Output of a DFT surrogate.

| formula | space group | case | method | remark | result |
|---|---|---|---|---|---|
| crystalline W3MoN4 electrode on HfSiO4 | - | - | ML-r²SCAN | a learned potential made the glass; this method failed a lab check | EWF 5.2 eV |
| glassy Hf0.65Mg0.35Ox | - | - | ML-r2SCAN+rVV10 | a learned potential made the glass | mass density ρ_m 7.9 g/cm^3 |
| tetragonal Hf2O5Se2Y2 | I4/mmm | substitutional hydrogen impurity at the selenium site | ML-r2SCAN with HSE06 band edges | further charges may be stable | (+/0) level relative to the valence band maximum 2.1 eV |
| orthorhombic Fe2HgSc6 | Cmcm | - | ML-r²SCAN | - | intraband plasma frequency 1.8 eV |
| NaCo2(HPO4)(PO4) | P-1 | Cl on O's site | ML-r2SCAN with HSE06 band edges | further charges may be stable | (0/-) level relative to the valence band maximum 3.2 eV |
| monoclinic As3CaSrZn2 | C2/m | nitrogen at an interstitial site | an ML model of the study of a defect (r2SCAN, against HSE06's band edges) | further charges may be stable | formation energy of the defect with the Fermi level at mid-gap, under growth conditions that favour it 2.5 eV |
| tetragonal Cu4ReSn2 | P42/mnm | - | ML-HSE06 | - | estimated E_gap 0.0 eV |
| cubic LiBr(100) on a hexagonal BN(0001) substrate | - | - | ML-r2SCAN+rVV10 with HSE06 band edges | - | valence band discontinuity ΔE_v (positive if higher in the film) -0.2 eV |
| AuAl2(111) contact to 1L MoSe2 | - | - | ML-r2SCAN+rVV10 with HSE06 band edges | this method failed a lab check | Schottky barrier height for electrons 0.6 eV |
| monoclinic BiPSi | Cc | paired Bi-on-P and P-on-Bi antisites, charge: 0 | ML-r2SCAN+rVV10 | - | formation energy of a pair of neighbouring anti-site defects 0.8 eV |
| GaP/InAs0.8125P0.1875 interface grown on GaAs(001) | - | - | ML-HSE06 + SOC | this method failed a lab check | conduction band discontinuity ΔE_c (positive if higher in the second layer) -0.6 eV |
| rhombohedral Al2SSeSrTe2 | R3m | - | ML-HSE06 | - | estimated E_gap 2.6 eV |
| rhodium in copper at 500 K | - | - | ML-r²SCAN | - | GB segregation free energy -0.1 eV |
| rhombohedral CuO2Rh | R-3m | substitutional fluorine impurity at the oxygen site | ML-HSE06 | further charges may be stable | (0/-) level relative to the valence band maximum 1.7 eV |
| largely disordered Sc3Os electrode on HfO2, with 2 O/nm² at the interface | - | - | ML-r²SCAN | a learned potential made the glass; this method failed a lab check | EWF 3.5 eV |
| monoclinic Bi3S5 | C2/m | - | ML-HSE06 | - | high-frequency dielectric constant 11 |
| ZnSi3P2 | I-4m2 | - | ML-r²SCAN | without LO-TO splitting | maximum zone-center phonon frequency (no LO-TO splitting) 515 cm^-1 |
| cubic Na8O3Se | Fm-3m | selenium vacancy, in the growth that favours it most | ML-r2SCAN+rVV10 with HSE06 band edges | further charges may be stable | defect formation energy at mid-gap -0.1 eV |
| tetragonal AsGaRu2 | P4/mmm | - | ML-HSE06 | - | estimated E_gap 0.0 eV |
| rock salt-structured ZrC(110)/Cu3Au(111) interface | - | - | ML-r2SCAN+rVV10 | this method failed a lab check | W_sep 3.2 J m-2 |
| Bi4Ni3S9 | C2/m | interstitial Ni, in the growth that favours it most | ML-r2SCAN with HSE06 band edges | further charges may be stable | defect formation energy at mid-gap 0.7 eV |
| film of full-Heusler Co2FeAl(111) on trigonal BaMg2P2(10-11) | - | - | ML-r2SCAN+rVV10 with HSE06 band edges | this method failed a lab check | Schottky barrier height for electrons 0.2 eV |
| hexagonal Ba2H6Sr | P-62m | - | ML-r²SCAN | - | hole effective mass 1.0 mₑ |
| glassy Sb0.61S0.32As0.07 | - | - | ML-r2SCAN+rVV10 | a learned potential made the glass | elastic modulus 27 GPa |
| scheelite-structured LiYF4(101)/Ir(001) interface | - | - | ML-r2SCAN+rVV10 with HSE06 band edges | - | Schottky barrier height for electrons 4.9 eV |
| orthorhombic Ge2Se5 | C2221 | substitutional phosphorus impurity at the selenium site | ML-r2SCAN+rVV10 with HSE06 band edges | further charges may be stable | (+/0) level relative to the valence band maximum 0.7 eV |
| glassy silicon boron oxynitride (Si0.54B0.46O1.64N0.086) | - | - | ML-r2SCAN with HSE06's shift | a learned potential made the glass; this method failed a lab check | estimated optical band gap (Tauc) 7.0 eV |
| Cs2Be3S4 | Ibam | - | ML-r²SCAN | - | high-frequency dielectric constant 4.0 |
| (110)-oriented cubic In2NiRu surface | Fm-3m | - | ML-r²SCAN | - | surface energy γ 1.2 J m-2 |
| triclinic C24H18BrCo2KO8 | P-1 | - | ML-r2SCAN+rVV10 | - | conduction-band effective mass 17 mₑ |
| orthorhombic IrS4Ta | Pmn21 | - | ML-r²SCAN | - | r2SCAN electronic dielectric constant 12 |
| Ba4Mg3In2Te4As4S12 | C2/m | - | ML-r²SCAN | - | shear modulus μ 17 GPa |